{"compound": "Y₂ScCr₆CuP₁₀", "space_group": "#156", "method": "ML-DFT (r2SCAN)", "bulk modulus B [GPa]": 104}
{"compound": "CsTcO₄", "space_group": "#62", "method": "ML-DFT (r2SCAN)", "bulk modulus B [GPa]": 15.8}